Crystal, Space group, Case, Method, Result
HgSc(CO₃)₂, P1̄, temperature: 300, ML-r2SCAN meta-GGA, "isotopically pure average lattice thermal conductivity at 300 K (r2SCAN, BTE) 2.36 W/(m K)"
La6Gd2O11, R3, at 300 K, ML-r2SCAN meta-GGA, kL (no isotope scattering) 4.4 W/(m K)
Sn₃(VO₄)₂, P2₁/c, -, ML-r2SCAN meta-GGA, "isotopically pure average lattice thermal conductivity at 300 K (r2SCAN, BTE) 1.60 W/(m K)"
TmOF, Immm, temperature: 300, ML-r2SCAN+D4, "isotopically pure average lattice thermal conductivity at 300 K (r2SCAN, BTE) 9.6 W/(m K)"
BaPr₂Y₃Sc₅O₁₆, P3, -, ML-r2SCAN meta-GGA, "isotopically pure average lattice thermal conductivity at 300 K (r2SCAN, BTE) 2.40 W/(m K)"
NaBaPO4, P3m1, -, ML-r2SCAN+rVV10, "isotopically pure average lattice thermal conductivity at 300 K (r2SCAN, BTE) 1.34 W/(m K)"
zinc aluminum oxide (ZnAl₄O₇), C2/c, at 300 K, ML-r2SCAN meta-GGA, kL (no isotope scattering) 5.6 W/(m K)
TlCu₂PS₄, Ama2, temperature: 300, ML-r2SCAN meta-GGA, "isotopically pure average lattice thermal conductivity at 300 K (r2SCAN, BTE) 0.57 W/(m K)"
manganese(II) titanate (MnTiO₃), R3̄, -, ML-r2SCAN+rVV10, "isotopically pure average lattice thermal conductivity at 300 K (r2SCAN, BTE) 8.4 W/(m K)"
PtSiS, Pca21, temperature: 300, ML-r2SCAN meta-GGA, "isotopically pure average lattice thermal conductivity at 300 K (r2SCAN, BTE) 36 W/(m K)"
yttrium tungsten oxide (Y₆WO₁₂), R3̄, at 300 K, ML-r2SCAN meta-GGA, kL (no isotope scattering) 4.7 W/(m K)
Li2Mg2O3, P21/c, temperature: 300, ML-r2SCAN meta-GGA, "isotopically pure average lattice thermal conductivity at 300 K (r2SCAN, BTE) 6.3 W/(m K)"
Ba₂GaSbO₆, Fm3̄m, at 300 K, ML-r2SCAN meta-GGA, kL (no isotope scattering) 6.9 W/(m K)
ordered Zr₀.₅Ti₀.₅PdSn, Pm, -, ML-r2SCAN+rVV10, "isotopically pure average lattice thermal conductivity at 300 K (r2SCAN, BTE) 10.8 W/(m K)"
CsV3O8, P21/m, -, ML-r2SCAN+rVV10, "isotopically pure average lattice thermal conductivity at 300 K (r2SCAN, BTE) 1.77 W/(m K)"
Ca3SnP3, P21/c, at 300 K, ML-r2SCAN+rVV10, kL (no isotope scattering) 1.45 W/(m K)
potassium lithium protactinium telluride (KLiPaTe₃), Cmcm, at 300 K, ML-r2SCAN meta-GGA, kL (no isotope scattering) 1.41 W/(m K)
xenotime holmium orthophosphate, -, at 300 K, ML-r2SCAN meta-GGA, kL (no isotope scattering) 16.3 W/(m K)
MgTa₂SO₈, R3̄m, at 300 K, ML-r2SCAN meta-GGA, kL (no isotope scattering) 4.2 W/(m K)
AgZn₆AlTe₂S₆, Pmn2₁, -, ML-r2SCAN+rVV10, "isotopically pure average lattice thermal conductivity at 300 K (r2SCAN, BTE) 3.6 W/(m K)"
CeY₂Tl₂Pd₃S₁₀, P1̄, temperature: 300, ML-r2SCAN meta-GGA, "isotopically pure average lattice thermal conductivity at 300 K (r2SCAN, BTE) 0.76 W/(m K)"
Pr3ScO6, Ia-3, temperature: 300, ML-r2SCAN meta-GGA, "isotopically pure average lattice thermal conductivity at 300 K (r2SCAN, BTE) 4.8 W/(m K)"
Li₂LuAlFe₂H₁₂, F4̄3m, temperature: 300, ML-r2SCAN meta-GGA, "isotopically pure average lattice thermal conductivity at 300 K (r2SCAN, BTE) 3.00 W/(m K)"
lanthanum thorium protactinium oxide (La₃Th₃PaO₁₃), R3̄, at 300 K, ML-r2SCAN meta-GGA, kL (no isotope scattering) 5.7 W/(m K)